These calculated values have been blurred a little, so none is exact

4H-SiC, complex of F occupying one C site and P on the C sublattice at nearest-neighbour separation by approximate HSE06 → energy of the +2/+1 transition above the valence band top 1.99 eV
α-quartz SiO2, Hf on Si's site next to interstitial O by approximate HSE06 → transition level for -1/-2 relative to the VBM 4.27 eV
wurtzite BeO, F on O's site next to a vacancy of Be by approximate HSE06 → +1/0 level relative to the VBM 1 eV
monoclinic HfO2, complex of C at an O site and S substituting for O by approximate HSE06 (remark: C_O–S_O(+4) may not be converged; a level of C_O–S_O may be missing) → +4/+2 thermodynamic level (from VBM) 3.25 eV
BN (space group F-43m), C atom occupying a B site next to an extra, interstitial H atom by approximate HSE06 → 0/-2 ionization level above the VBM 5.66 eV
β-Si3N4, nearest-neighbor pair of C substituting for N and a B atom occupying a Si site by approximate HSE06 → ε(+1/0) above the valence band maximum 1.05 eV
germanium, substitutional nitrogen on the germanium sublattice paired with a hydrogen atom at an interstitial site by approximate HSE06 (remark: at or just beyond a band edge in HSE06) → +1/0 ionization level above the VBM 0.26 eV
rutile GeO2, Al in place of one Ge atom by approximate HSE06 → thermodynamic 0/-1 level above the valence band 0.24 eV
α-Al2O3, complex of nitrogen at an oxygen site and a H_i interstitial by approximate HSE06 → transition level above valence band (+2/+1) 0.72 eV
wurtzite GaN, Si occupying one Ga site immediately neighbouring C substituting for Ga by approximate HSE06 (remark: at or just beyond a band edge in HSE06) → +1/0 level relative to the VBM 2.86 eV
wurtzite AlN, calcium at an aluminum site by approximate HSE06 → transition level for 0/-1 relative to the VBM 0.82 eV
C (space group Fd-3m), complex of As in place of one C atom and O in place of one C atom by approximate HSE06 → +2/+1 level, VBM-referenced 0.88 eV